Surrogate-model predictions

When CaMoO4 (001) [I41/a] deposited on HfO2 (100) [Pca21] is calculated with ML-estimated r2SCAN+rVV10, the interface separation energy is 2.2 J m⁻².
We ran ML-estimated r2SCAN+rVV10 on ScRh3 (111) [Pm-3m] deposited on PdSb2 (111) [Pa-3] and found that its interface separation energy is 2.9 J m⁻².
When BeSe (110) [F-43m] deposited on CaWO4 (001) [I41/a] is calculated with ML-estimated r2SCAN+rVV10, the interface separation energy is 0.6 J m⁻².
We ran ML-estimated r2SCAN+rVV10 on the IrO2 (110)–V (110) interface (remark: this method has passed no lab check, and failed one on pairs that react) and found that its work of interfacial separation per unit area is 5.6 J m⁻².
When P63/mmc MoTe2(0001) on Cmce LaOS(201) is calculated with ML-estimated r2SCAN+rVV10, the interface separation energy is 0.3 J m⁻².
When Cr2AlC (0001) [P63/mmc] deposited on FeNi (101) [P4/mmm] is calculated with ML-estimated r2SCAN+rVV10, the interface separation energy is 5.3 J m⁻².
We ran ML-estimated r2SCAN+rVV10 on FeNi3 (100) [Pm-3m] deposited on K2SnCl6 (100) [Fm-3m] (remark: this method failed a lab check: work of separation) and found that its interface separation energy is 0.4 J m⁻².
When the VB (101)–Ni (111) interface is calculated with ML-estimated r2SCAN+rVV10 (remark: this method has passed no lab check, and failed one on pairs that react), the work of interfacial separation per unit area is 4.4 J m⁻².